ML estimates (not first-principles results):

When amorphous Sb64B20La16 oxide is calculated with ML-r²SCAN (remark: a learned potential made the glass), the εs is 14.9.

We ran ML-r²SCAN on melt-quenched amorphous TiO2–Y2O3–B2O3 (63.9 mol% TiO2, 24.5 mol% Y2O3, 11.6 mol% B2O3) (remark: a learned potential made the glass) and found that its εs is 20.2.

When melt-quenched amorphous La2O3–ZnO (49.3 mol% La2O3, 50.7 mol% ZnO) is calculated with ML-r²SCAN (remark: a learned potential made the glass), the εs is 22.9.

We ran ML-r²SCAN on melt-quenched amorphous Al2O3–SiO2–B2O3 (38.1 mol% Al2O3, 56.1 mol% SiO2, 5.8 mol% B2O3) (remark: a learned potential made the glass) and found that its εs is 5.85.

When amorphous Ga68La17Ti15 oxide is calculated with ML-r²SCAN (remark: a learned potential made the glass), the εs is 15.4.

When melt-quenched amorphous Ge33As17Se50 (at.%) is calculated with ML-r²SCAN (remark: a learned potential made the glass), the εs is 12.9.

When amorphous Hf47Sr22La21Ti10 oxide is calculated with ML-r²SCAN (remark: a learned potential made the glass), the εs is 18.6.

We ran ML-r²SCAN on melt-quenched amorphous Y2O3–ZrO2–SiO2 (35.1 mol% Y2O3, 37.8 mol% ZrO2, 27 mol% SiO2) (remark: a learned potential made the glass) and found that its εs is 16.8.

We ran ML-r²SCAN on amorphous Hf50Si40Zr10 oxynitride with 22% N (remark: a learned potential made the glass) and found that its εs is 14.0.

When amorphous La43K39P18 oxide is calculated with ML-r²SCAN (remark: a learned potential made the glass), the εs is 14.7.

We ran ML-r²SCAN on melt-quenched amorphous Ge43Sb24S33 (at.%) (remark: a learned potential made the glass) and found that its εs is 24.5.

When amorphous Ca28Na28Ge28Zr16 oxide is calculated with ML-r²SCAN (remark: a learned potential made the glass), the εs is 11.6.

When melt-quenched amorphous SiO2–HfO2–Nb2O5–Y2O3 (46.8 mol% SiO2, 36.3 mol% HfO2, 14 mol% Nb2O5, 2.9 mol% Y2O3) is calculated with ML-r²SCAN (remark: a learned potential made the glass), the εs is 10.9.

We ran ML-r²SCAN on melt-quenched amorphous Al2O3–SiO2–La2O3 (81.3 mol% Al2O3, 13.1 mol% SiO2, 5.6 mol% La2O3) (remark: a learned potential made the glass) and found that its εs is 9.3.

When amorphous N88O12 at 2.272 g/cm³ is calculated with ML-r²SCAN (remark: a learned potential made the glass), the εs is 7.38.

We ran ML-r²SCAN on melt-quenched amorphous ZrO2–Y2O3–SiO2–Al2O3 (39.5 mol% ZrO2, 17.8 mol% Y2O3, 28.9 mol% SiO2, 13.8 mol% Al2O3) (remark: a learned potential made the glass) and found that its εs is 14.0.

We ran ML-r²SCAN on amorphous Sb23Si4Ag67Bi6 (remark: a learned potential made the glass) and found that its εs is 23.3.

We ran ML-r²SCAN on amorphous Ge27Te65S8 (remark: a learned potential made the glass) and found that its εs is 24.7.

When melt-quenched amorphous HfO2–Al2O3–TiO2 (52.8 mol% HfO2, 25.8 mol% Al2O3, 21.4 mol% TiO2) is calculated with ML-r²SCAN (remark: a learned potential made the glass), the εs is 16.0.

We ran ML-r²SCAN on amorphous Cr60In23W17 oxide (remark: a learned potential made the glass) and found that its εs is 11.3.

We ran ML-r²SCAN on melt-quenched amorphous La2O3–GeO2–B2O3–Al2O3 (41.1 mol% La2O3, 38.7 mol% GeO2, 11.3 mol% B2O3, 8.9 mol% Al2O3) (remark: a learned potential made the glass) and found that its εs is 16.2.

We ran ML-r²SCAN on amorphous Ta80Zn20 oxide (remark: a learned potential made the glass) and found that its εs is 18.5.

We ran ML-r²SCAN on amorphous Si56Al16P16Sr12 oxide (remark: a learned potential made the glass) and found that its εs is 5.31.

We ran ML-r²SCAN on amorphous Ge15Te41Se44 (remark: a learned potential made the glass) and found that its εs is 16.7.